Estimates, from a fitted model

Columns: ML-estimated band gap energy [eV]; ML-estimated melting point [kelvin]; ML-estimated volume per atom [Å³]; ML-estimated θ_D [K]; ML-estimated thermal conductivity k [W/(m K)]
RbGe0.94Si0.06Br3 | 2.65 600 35.0 137 0.46
SnIn2Na2S6 | 2.65 970 25.5 200 1.4
Mo2HfP2Se2O17 | 3.44 1000 14.06 329 2.2
Cd0.96Ni0.04Se | 1.83 1400 27.5 179 3.7
CaS3 | 2.41 1000 21.3 323 2.3
Li0.95Na0.05VGe2O6 | 2.60 1500 11.11 496 4.7
La3TeCl3O6 | 3.98 1600 17.40 317 1.5
Cs1.9N0.1H0.48SeCl6 | 2.75 650 29.2 140 0.48